Estimates, from a fitted model

In the case of La2HgS4, the room-temperature ML-estimated fundamental band gap is 2.89 electron-volts.
In the case of HgTl4Se3, the room-temperature ML-estimated fundamental band gap is 0.86 electron-volts.
In the case of Cs1.96K0.04Te, the room-temperature ML-estimated fundamental band gap is 3.63 electron-volts.
In the case of Ba3N2 (tribarium dinitride) [Ia-3], the room-temperature ML-estimated fundamental band gap is 0.81 electron-volts.
In the case of Sb2Se0.9O0.1S2, the room-temperature ML-estimated fundamental band gap is 1.40 electron-volts.